Estimates, from a fitted model

For each compound: ML-estimated band gap [electron volts]; ML-estimated highest phonon frequency [THz]; ML-estimated bulk modulus [gigapascals]
ordered RbI0.75Br0.25 is 5.86 2.67 12.0
Ca0.95Sr0.05F2 is 11.21 10.7 82
Sm4GaSbTe9 (Aea2) is 0.71 5.88 44.6
ordered Zn0.25Mg0.75S is 4.49 11.1 64
Cs0.6Rb0.4IO3 is 4.07 23.3 21.5
Cd0.93Zn0.07Se is 1.77 6.15 53
BaNdAg4As3S9 is 1.96 11.5 39.5
Na2SiAs2Se6 is 1.93 12.8 20.7
Rb9La13S24 is 3.56 7.95 37.9
Cu1.3Zn0.7O is 1.98 16.8 101
CsLaLi2O3 is 4.97 19.4 56
S2ReO6 (P4_2/mnm) is 2.02 34.0 27.0
Cs9MnIn3Si6Se22 is 2.33 14.0 18.3
PbTe0.94La0.06 (Fm-3m) is 0.34 1.32 40.7
GaAs0.9Bi0.1 is 0.82 8.06 73
Li2AsNS2 is 2.85 23.7 37.7
Cd0.4SbZn0.6 is 0.50 5.68 51
LiZnSbS4 (I-4) is 2.47 12.3 29.6
CaHgGeS4 is 2.89 12.5 43.2
potassium germanium chloride (KGeCl3) (P2_1/m) is 3.94 9.54 12.9
NdMn0.92Cr0.08O3 is 1.21 18.9 150
CuGaSiTe4 is 1.21 10.5 37.3
Sb2S0.3Se2.7 is 1.17 7.71 29.6
ZnSnS3 (R-3) is 2.36 10.8 40.0